Surrogate-model predictions

monoclinic HfO2 (space group P21/c), Mo on Hf's site next to interstitial Fe by surrogate HSE06 (remark: shallow levels aren't counted) -> ε(-/0) − Ev 4.4 eV